ML estimates for real and hypothetical materials (not simulated directly):

crystal, space group, method, predicted band gap [eV]
LiCa5AlSiN6, P-1, ML-hybrid DFT (HSE06), 3.45
HfLa2O5, P2_1/c, ML-hybrid DFT (HSE06), 5.55
Rb2PbHfCl8, P2/m, ML-hybrid DFT (HSE06), 4.43
SrCuScTe2O, Cmcm, ML-hybrid DFT (HSE06), 1.09
Na2ZnSi2S6, Cc, ML-hybrid DFT (HSE06), 4.24
Na3CuTe2, Ibam, ML-evGW0, 2.69
GeVO3, P1, ML-hybrid DFT (HSE06), 1.56
Ca7ZnGe12O32, Cm, ML-hybrid DFT (HSE06), 4.65